# Learned estimates of DFT results for possibly hypothetical materials (not first-principles results)

We ran ML-r²SCAN+rVV10 on CrPt3NiSe5 in Imm2 and found that its energy of the lowest non-ferromagnetic order relative to the ferromagnetic state is -8 meV per magnetic atom.